According to ML-DFT-r2SCAN, tetragonal AgSO4 (No. 82) (at T = 300 K) has an isotopically pure lattice thermal conductivity of 2.28 W/(m K).
According to ML-DFT-r2SCAN, orthorhombic MgZnGe2Sb4 (No. 18) (temperature: 300) has a mean lattice thermal conductivity with one isotope of each element at 300 K by the Boltzmann equation in r2SCAN of 8.9 W/(m K).
According to ML-r²SCAN+U, Ba4Gd3LuI4O24 (P312) (at 300 K) has an isotopically pure lattice thermal conductivity of 2.42 W/(m K).
At the ML-r²SCAN+rVV10 level, monoclinic KNaGdScS4 (No. 14) shows a mean lattice thermal conductivity with one isotope of each element at 300 K by the Boltzmann equation in r2SCAN of 3.08 W/(m K).
According to ML-r²SCAN+rVV10, Co12Sn3Se8S16 (F-43m) (temperature: 300) has a mean lattice thermal conductivity with one isotope of each element at 300 K by the Boltzmann equation in r2SCAN of 11.1 W/(m K).
According to ML-r²SCAN+U+rVV10, orthorhombic VON (No. 59) (at T = 300 K) has an isotopically pure lattice thermal conductivity of 25.1 W/(m K).
At the ML-r²SCAN+rVV10 level, trigonal Mn7Sn5Te11S (No. 156) (temperature: 300) shows a mean lattice thermal conductivity with one isotope of each element at 300 K by the Boltzmann equation in r2SCAN of 0.89 W/(m K).
At the ML-DFT-r2SCAN level, trigonal BaCu2GeS4 (No. 152) (temperature: 300) shows a mean lattice thermal conductivity with one isotope of each element at 300 K by the Boltzmann equation in r2SCAN of 1.90 W/(m K).
According to ML-DFT-r2SCAN, monoclinic Ba12Na10Se13S4 (No. 15) (at T = 300 K) has an isotopically pure lattice thermal conductivity of 1.67 W/(m K).
According to ML-r²SCAN+rVV10, hexagonal B5PS (No. 186) (at T = 300 K) has an isotopically pure lattice thermal conductivity of 183 W/(m K).
At the ML-DFT-r2SCAN level, Sr6HfO8 (Fm-3m) shows a mean lattice thermal conductivity with one isotope of each element at 300 K by the Boltzmann equation in r2SCAN of 4.7 W/(m K).
According to ML-DFT-r2SCAN, tetragonal GdY3O6 (No. 128) (temperature: 300) has a mean lattice thermal conductivity with one isotope of each element at 300 K by the Boltzmann equation in r2SCAN of 6.9 W/(m K).